Estimates for ideal, clean interfaces

1. R-3m PdCoO2(0001) on P-3m1 MgAl2C2(0001): ML-predicted r2SCAN+rVV10 (remark: this method failed a lab check: work of separation) work of separation 3.91 J/m²